These calculated values have been blurred a little, so none is exact.

Checked the approximate r2SCAN unrelaxed work of separation for crystalline MoTc on amorphous HfO2 (remark: a learned potential made the glass) and got about 1.88 J/m².
The segregation energy (from the interior of Ge) obtained with approximate HSE06 for interstitial Na at the Ge/Si0.25Ge0.75(001) interface (1.59×10¹⁴/cm²) (remark: the alloy is an ordered stand-in) is 0.0 eV.
For reference, the approximate r²SCAN (VASP, on a learned potential's structure, cutoff ev: 450, mesh ang: 32, semicore: True) segregation energy per defect for the Mo Σ3(111) grain boundary with O substituted at the loose site (2× supercell) is -2.0 eV.
Within approximate HSE06, the segregation energy (from the interior of Si) for an interstitial Li atom at the Si0.75Ge0.25-on-Si(110) interface (1.19×10¹⁴/cm²) (remark: the alloy is an ordered stand-in) comes to 0.00 eV.
Within the approximate HSE06 approximation, the metastable transition level above valence band (+1/0) for a F(O) center in hexagonal GeO2 takes the value 4.71 eV.
Note on Zr hopping between interstitial positions in zinc-blende BN (F-43m, No. 216, 2+ charge state): migration barrier (in all three dimensions) with approximate r2SCAN is 3.30 eV.
In approximate r2SCAN, the binding energy (positive if they attract) (Zn_Si(-2) + Si_i(+2) → Zn_Si–Si_i(0)) associated with the (Zn(Si) + Si(i)) complex in diamond cubic Si (Fd-3m, No. 227) (remark: Zn_Si–Si_i(0) has rearranged away from the named sites) is 3.6 eV.
The approximate HSE06 prediction for the binding energy (positive if they attract) (between neutral defects) of the (Fe(Ga) + V(N)) complex in wurtzite GaN (P63mc, No. 186) is 1.5 eV.
Checked the approximate r2SCAN segregation energy (from the interior of Ge) for Sn_Ge or Sn_Si at the Ge/Si(110) interface (0.8×10¹⁴/cm²) and got 0.01 eV.
With the approximate HSE06 functional, the migration barrier (in all three dimensions) for Mg migration by the interstitial mechanism in TiO2 (I41/amd, anatase, charge +2) works out to about 0.6 eV.
For the unrelaxed work of separation of monolayer GaS supported on CoSi2 (110), approximate r²SCAN+rVV10 yields 0.70 J/m².
Question: For monolayer GaTe supported on VSe2, what is the unrelaxed work of separation in approximate r²SCAN+rVV10? Answer: about 0.06 J/m².
Estimated valence offset (film less substrate) for a film of cubic Mg2Sn (110) on tetragonal AgInSe2 (101) (approximate r²SCAN+rVV10 with HSE06 band edges): about 1.10 eV.
Checked the approximate r2SCAN vacancy formation energy for vacancy-mediated Co diffusion on the Rh sublattice in fcc Rh (Fm-3m, No. 225) and got about 1.63 eV.
Checked the approximate r2SCAN segregation energy (from the interior of Ge) for Tl in place of Ge or Si at the interface of Ge on Si0.25Ge0.75(001) (0.79×10¹⁴ per cm²) (remark: the alloy is an ordered stand-in) and got about 0.05 eV.
Note on the (V(C) + V(Si)) complex in 4H-SiC (remark: v_Si can rearrange into a lower defect): binding energy (positive if they attract) (v_C(+1) + v_Si(-1) → v_C–v_Si(0)) with approximate r2SCAN is 3.6 eV.
